* hexagonal Ti$_3$Mg$_2$O$_8$ (space group P6$_3$mc, No. 186), substitutional cobalt impurity at the magnesium site (Co$_\text{Mg}$), at the defect's most favorable μ limit: ML-r2SCAN with HSE06 band edges (remark: further charges may be stable) defect formation energy with E$_F$ halfway between the VBM and CBM -0.42 eV